Estimates, from a fitted model

Each compound, then its ML-estimated fundamental gap [eV]
TiSnTe4: 0.10
F3KSr: 10.26
I4O4STl2: 2.30
CrO6S: 1.99
NaHo0.4Yb0.6Se2: 2.00
Cu2Sn0.5Ge0.5S3: 1.30
CrNbO3 [R-3c]: 0.67
SbTe0.4Se0.6I: 1.39
BaCo2O4: 1.22
Fe2SiS0.8O3.2: 2.73
BaS6Sr5: 4.00
Cu8O6Si [Pmn21]: 1.94
Ca6O8Zr: 5.62
Hf3K4S14: 2.61
O12Ru4Ti3 [I-43d]: 0.42
CaH3MnN3: 1.98